A fitted model's guesses for possibly hypothetical materials (not simulated directly)

Calculations on NiV$_{2}$O$_{6}$ (P1) with ML-r²SCAN+U yield an effective mass of electrons of 5.0 mₑ.